Output of a DFT surrogate for materials that may not exist (not first-principles results):

ML-r2SCAN shifted to the HSE06 gap gives Cs3KHf2S3O3 (P3) a direct absorption coefficient at 589 nm of 0.0 per μm.
ML-r2SCAN shifted to the HSE06 gap predicts that Cs4Bi2O5 (Cm) has a direct absorption coefficient at 589 nm of 0.0 per μm.
ML-r2SCAN shifted to the HSE06 gap gives Li2Al2Se5 (C2/c) a direct absorption coefficient at 589 nm of 0.0 per μm.
ML-r2SCAN shifted to the HSE06 gap gives SrCaZr2N4 (Cmcm) a direct absorption coefficient at 589 nm of 5.6 per μm.